| Compound | Space group | Theory | Intraband plasma frequency [eV] |
|---|---|---|---|
| TiCo6Ge6 (titanium cobalt germanide) | Immm | ML-DFT (r2SCAN) | 2.73 |
| Ca3La25Y2Mg30 | Cmmm | ML-DFT (r2SCAN) | 1.87 |